1. a-Al0.7P0.3O1.8 gate dielectric on Ge: ML-r²SCAN with hybrid band edges (remark: a learned potential made the glass; this method failed a lab check) conduction-edge offset (Al0.7P0.3O1.8 minus Ge) 3.82 eV
2. a-Ta0.7Si0.3O1.43P0.61 gate dielectric on InAlAs2: ML-r²SCAN with hybrid band edges (remark: a learned potential made the glass; this method failed a lab check) conduction-edge offset (Ta0.7Si0.3O1.43P0.61 minus InAlAs2) 1.04 eV
3. a-Nb0.7Hf0.3O2.35 gate dielectric on SiGe3: ML-r²SCAN with hybrid band edges (remark: a learned potential made the glass; this method failed a lab check) conduction-edge offset (Nb0.7Hf0.3O2.35 minus SiGe3) 0.94 eV
4. a-P0.5Sc0.5O1.71N0.19 gate dielectric on Ge: ML-r²SCAN with hybrid band edges (remark: a learned potential made the glass; this method failed a lab check) conduction-edge offset (P0.5Sc0.5O1.71N0.19 minus Ge) 3.56 eV
5. amorphous Hf0.7Sc0.3O1.35N0.34 on 4H-SiC: ML-r²SCAN with hybrid band edges (remark: a learned potential made the glass; this method failed a lab check) conduction-edge offset (Hf0.7Sc0.3O1.35N0.34 minus 4H-SiC) 0.31 eV
6. a-Nb0.8Ti0.2O2.4 gate dielectric on GaN: ML-r²SCAN with hybrid band edges (remark: a learned potential made the glass; this method failed a lab check) conduction-edge offset (Nb0.8Ti0.2O2.4 minus GaN) 0.76 eV
7. amorphous P0.9Hf0.1O2.45 on GaN: ML-r²SCAN with hybrid band edges (remark: a learned potential made the glass; this method failed a lab check) conduction-edge offset (P0.9Hf0.1O2.45 minus GaN) 4.81 eV
8. a-Al0.7Y0.3O1.5 gate dielectric on GaN: ML-r²SCAN with hybrid band edges (remark: a learned potential made the glass; this method failed a lab check) conduction-edge offset (Al0.7Y0.3O1.5 minus GaN) 2.13 eV
9. amorphous Ti0.8Sc0.2O1.38N0.35 on GaAs: ML-r²SCAN with hybrid band edges (remark: a learned potential made the glass; this method failed a lab check) conduction-edge offset (Ti0.8Sc0.2O1.38N0.35 minus GaAs) 0.45 eV
10. a-Sc0.9Al0.1O1.5 gate dielectric on 1L-WSe2: ML-r²SCAN with hybrid band edges (remark: a learned potential made the glass; this method failed a lab check) conduction-edge offset (Sc0.9Al0.1O1.5 minus WSe2) 2.03 eV
11. a-Al0.7Sc0.3O1.29N0.14 gate dielectric on SiGe3: ML-r²SCAN with hybrid band edges (remark: a learned potential made the glass; this method failed a lab check) conduction-edge offset (Al0.7Sc0.3O1.29N0.14 minus SiGe3) 2.36 eV
12. a-Mg2Nd2O5 gate dielectric on GaN: ML-r²SCAN with hybrid band edges (remark: a learned potential made the glass; this method failed a lab check; 4f levels left out) conduction-edge offset (Mg2Nd2O5 minus GaN) 1.28 eV
13. a-Si0.7Sc0.3O1.13N0.48 gate dielectric on GaN: ML-r²SCAN with hybrid band edges (remark: a learned potential made the glass; this method failed a lab check) conduction-edge offset (Si0.7Sc0.3O1.13N0.48 minus GaN) 2.73 eV
14. a-Hf0.9P0.1O2.05 gate dielectric on Ge: ML-r²SCAN with hybrid band edges (remark: a learned potential made the glass; this method failed a lab check) conduction-edge offset (Hf0.9P0.1O2.05 minus Ge) 2.89 eV
15. a-Sn0.8Si0.2O2 gate dielectric on 3C-SiC: ML-r²SCAN with hybrid band edges (remark: a learned potential made the glass; this method failed a lab check) conduction-edge offset (Sn0.8Si0.2O2 minus 3C-SiC) -0.87 eV
16. a-Ba0.6Sc0.4O1.2 gate dielectric on GaP: ML-r²SCAN with hybrid band edges (remark: a learned potential made the glass; this method failed a lab check) conduction-edge offset (Ba0.6Sc0.4O1.2 minus GaP) 1.04 eV
17. a-Si0.8Y0.2O1.9 gate dielectric on 4H-SiC: ML-r²SCAN with hybrid band edges (remark: a learned potential made the glass; this method failed a lab check) conduction-edge offset (Si0.8Y0.2O1.9 minus 4H-SiC) 2.42 eV
18. a-Ti0.9Ba0.1O1.63N0.18 gate dielectric on GaN: ML-r²SCAN with hybrid band edges (remark: a learned potential made the glass; this method failed a lab check) conduction-edge offset (Ti0.9Ba0.1O1.63N0.18 minus GaN) 0.66 eV
19. a-Ta0.8Zr0.2O2.4 gate dielectric on In2AsP: ML-r²SCAN with hybrid band edges (remark: a learned potential made the glass; this method failed a lab check) conduction-edge offset (Ta0.8Zr0.2O2.4 minus In2AsP) 2.26 eV
20. a-Ga2O3 gate dielectric on Ga2AsSb: ML-r²SCAN with hybrid band edges (remark: a learned potential made the glass; this method failed a lab check) conduction-edge offset (Ga2O3 minus Ga2AsSb) 0.24 eV
21. a-Ga0.9Lu0.1O1.09N0.27 gate dielectric on 4H-SiC: ML-r²SCAN with hybrid band edges (remark: a learned potential made the glass; this method failed a lab check) conduction-edge offset (Ga0.9Lu0.1O1.09N0.27 minus 4H-SiC) -1.05 eV
22. a-Pr0.9Hf0.1O1.55 gate dielectric on 1L-MoTe2: ML-r²SCAN with hybrid band edges (remark: a learned potential made the glass; this method failed a lab check; 4f levels left out) conduction-edge offset (Pr0.9Hf0.1O1.55 minus MoTe2) 2.99 eV
23. a-Ti0.8Hf0.2O2 gate dielectric on Ge: ML-r²SCAN with hybrid band edges (remark: a learned potential made the glass; this method failed a lab check) conduction-edge offset (Ti0.8Hf0.2O2 minus Ge) 1.26 eV
24. a-Zr0.9Hf0.1O2 gate dielectric on SiGe: ML-r²SCAN with hybrid band edges (remark: a learned potential made the glass; this method failed a lab check) conduction-edge offset (Zr0.9Hf0.1O2 minus SiGe) 1.52 eV
25. a-Ga2O3 gate dielectric on 4H-SiC: ML-r²SCAN with hybrid band edges (remark: a learned potential made the glass; this method failed a lab check) conduction-edge offset (Ga2O3 minus 4H-SiC) -1.06 eV
26. a-Si0.9Sr0.1O1.9 gate dielectric on Si3Ge: ML-r²SCAN with hybrid band edges (remark: a learned potential made the glass; this method failed a lab check) conduction-edge offset (Si0.9Sr0.1O1.9 minus Si3Ge) 2.98 eV
27. a-Ga0.5Si0.5O1.27N0.32 gate dielectric on InGaAs2: ML-r²SCAN with hybrid band edges (remark: a learned potential made the glass; this method failed a lab check) conduction-edge offset (Ga0.5Si0.5O1.27N0.32 minus InGaAs2) 2.29 eV
28. a-Ti0.6Ba0.4O1.6 gate dielectric on 4H-SiC: ML-r²SCAN with hybrid band edges (remark: a learned potential made the glass; this method failed a lab check) conduction-edge offset (Ti0.6Ba0.4O1.6 minus 4H-SiC) 0.16 eV
29. a-B0.7Ho0.3O1.5 gate dielectric on 4H-SiC: ML-r²SCAN with hybrid band edges (remark: a learned potential made the glass; this method failed a lab check; 4f levels left out) conduction-edge offset (B0.7Ho0.3O1.5 minus 4H-SiC) 2.05 eV
30. amorphous Al0.8Zr0.2O1.6 on 4H-SiC: ML-r²SCAN with hybrid band edges (remark: a learned potential made the glass; this method failed a lab check) conduction-edge offset (Al0.8Zr0.2O1.6 minus 4H-SiC) 1.11 eV
31. a-B2Si2O7 gate dielectric on Si: ML-r²SCAN with hybrid band edges (remark: a learned potential made the glass; this method failed a lab check) conduction-edge offset (B2Si2O7 minus Si) 3.53 eV
32. amorphous Al0.5Lu0.5O0.91N0.39 on 4H-SiC: ML-r²SCAN with hybrid band edges (remark: a learned potential made the glass; this method failed a lab check) conduction-edge offset (Al0.5Lu0.5O0.91N0.39 minus 4H-SiC) 0.27 eV